README: all listed values are machine-learned estimates of what the stated method would give and should not be cited as calculations or measurements. Some random noise has been added.

Density functional theory with estimated HSE06 hybrid DFT puts the binding energy of the complex for neutral defects (energy cost of separating the pair) for the F–Sn complex (F_{Ge}–Sn_{Ge}) in zinc blende Si0.5Ge0.5 (ordered alloy structure) at 0.53 eV.
In the case of a vacancy with two Mg on neighbouring lattice sites in diamond cubic Si (Fd-3m) after capturing an extra Na atom between lattice sites, the sequential binding energy (energy with which the preformed neutral cluster holds one further neutral interstitial) from estimated HSE06 hybrid DFT is 2.2 eV.
Property: overall cluster binding energy (all species neutral, positive when more stable than the fully separated parts); system: the dopant-decorated vacancy Al2V in diamond cubic Si (Fd-3m); estimated HSE06 hybrid DFT value: 2.90 eV.
The entry for the Cu interstitial added to a complex of one vacancy and one C on adjoining lattice sites in α-Ge (remark: all defects neutral) records the estimated HSE06 hybrid DFT interstitial-to-cluster binding energy as about 3.9 eV.
Density functional theory with estimated HSE06 hybrid DFT puts the binding energy (> 0 is attractive) for neutral defects for Cr on Ge's site next to interstitial Ag in zinc-blende SiGe (F-43m, an ordered alloy) at about 2.2 eV.
For a dopant-vacancy complex of composition TeN3V in germanium, the total binding energy (fully separated minus clustered, neutral charge states throughout) at the estimated HSE06 hybrid DFT level of theory is 7.7 eV.
At the estimated HSE06 hybrid DFT level, the complex binding energy (neutral defects, isolated defects minus complex) for the complex formed by Sr at the Si position and Li at an interstitial site in zinc-blende SiGe (F-43m, no. 216, ordered alloy phase) is 1.8 eV.
When a vacant site bordered by four Be in substitutional positions in diamond-cubic Ge (No. 227) with Pt at an interstitial site attached is treated with estimated HSE06 hybrid DFT, the attachment energy (one extra neutral interstitial joining a neutral cluster, positive if bound) is 3.3 eV.
Entry for a single AsZn2V defect in Si: estimated HSE06 hybrid DFT vacancy-dopant cluster binding energy (amount by which the neutral cluster lies below all its isolated neutral parts) = about 5.46 eV.
For As on Ge's site next to interstitial Zr in diamond-cubic Ge (Fd-3m), the estimated HSE06 hybrid DFT complex binding energy (positive means attraction) for neutral pair from neutral constituents is 0.5 eV.
Within the estimated HSE06 hybrid DFT approximation, the vacancy-dopant cluster binding energy (amount by which the neutral cluster lies below all its isolated neutral parts) for the vacancy-centred In2Zn2V cluster in α-germanium takes the value about 3.7 eV.
